Surrogate-model predictions

ML-estimated r²SCAN predicts that diffusion of the P(Zr)-v(Zr) complex in rock-salt ZrN has a migration barrier of 3.11 eV.

ML-estimated HSE06 predicts that a defect pair of a Be interstitial and a H interstitial in 4H-SiC has an E_bind (positive means attraction) for (Be(i)–H(i))⁻ formed from Be(i)⁰ + H(i)⁻ of 0.57 eV.

ML-estimated HSE06 predicts that a defect pair of Al-site Ni and a missing Al atom in rhombohedral AlLaO3 (space group R-3c) has an E_bind (positive means attraction) for p-type limit, EF = Ev of -0.38 eV.

ML-estimated r²SCAN predicts that diffusion of the Be(Ti)-v(Ti) complex in hcp Ti has a migration barrier of 0.87 eV.

ML-HSE06 predicts that a defect pair of O-site C and La-site Zn in hexagonal La2O3 (remark: shallow levels aren't counted) has a (+/-) charge transition level above the VBM of 3.43 eV.

estimated HSE06 predicts that W on Cd's site next to interstitial H in zinc-blende CdTe (space group F-43m) (remark: shallow levels aren't counted) has a (3+/2+) charge transition level above the VBM of 0.24 eV.

surrogate HSE06 gives diffusion of the Ge(B)-v(B) complex in zinc-blende BAs (net charge 0) a migration barrier of 4.08 eV.

ML-estimated HSE06 predicts that In on C's site next to interstitial C in C (space group Fd-3m) has an E_bind (positive means attraction) for neutral defects of 3.33 eV.

surrogate HSE06 gives a defect pair of S-site F and W-site La in tungstenite (WS2) (space group P63/mmc) an E_bind (positive means attraction) for (F(S)–La(W))²⁻ formed from F(S)⁰ + La(W)²⁻ of 1.58 eV.

ML-estimated HSE06 predicts that a defect pair of Al-site Hf and a C interstitial in wurtzite AlN has an E_bind (positive means attraction) for (Hf(Al)–C(i))⁻ formed from Hf(Al)⁺ + C(i)²⁻ of 2.4 eV.

estimated r²SCAN predicts that Br(i) migration in wurtzite GaN (triply positive) has a migration barrier of 1.3 eV.

surrogate HSE06 predicts that a defect pair of O-site N and a missing O atom in monoclinic HfO2 (remark: shallow levels aren't counted) has a (7+/6+) charge transition level above the VBM of 0.21 eV.